Estimates, from a fitted model

# ML-estimated ΔH_f [eV/atom]; ML-estimated highest optical phonon frequency [wavenumbers]; ML-estimated mean atomic volume [Å³ per atom]; ML-estimated Debye temperature [K]; ML-estimated total thermal conductivity [W/(m K)]
Eu4Sn3, -0.81, 153, 33, 181, 1.06
VCo2Ge, -0.32, 245, 12.0, 380, 15.3
MnFe, -0.03, 255, 12.0, 448, 28.2
BaCuO2, -1.87, 542, 16.1, 326, 2.77
Al2Cr (No. 70), -0.17, 378, 14.2, 530, 12.2
tellurium disulfide, 0.00, 376, 26, 177, 1.79
As11Yb3, -0.60, 236, 22, 231, 2.81
C3CdF12Ho6Rb4, -2.95, 760, 17.6, 290, 1.39
Ga2HgO4, -1.72, 736, 11.9, 327, 4.25
NbO6SmZr, -3.49, 831, 12.8, 464, 2.24
AsHI3KO10, -0.85, 1324, 15.2, 238, 0.86
B3CsH12Mn, -0.19, 2613, 11.6, 267, 1.86
HfS2Cl12, -0.87, 539, 28, 151, 0.97
Br2LiRe3Se4, -0.64, 390, 23, 153, 1.67
LaTe5, -0.78, 167, 34, 155, 13.2
Eu3O6Tl2, -2.60, 513, 16.6, 260, 2.60
Ba3Cl4H12I6O20, -1.04, 2062, 15.3, 210, 0.78
Au5Ga3, -0.16, 186, 17.0, 172, 32.6
CsF4Sc, -3.89, 530, 17.6, 291, 1.88
CdRh, -0.17, 194, 16.2, 289, 92
AgCdFO (No. 186), -1.26, 497, 14.5, 214, 2.14
LaYb, -0.04, 108, 40, 128, 15.4
PCF, -0.48, 1672, 17.8, 177, 4.13
Au3Br13Si, -0.37, 432, 33, 101, 0.56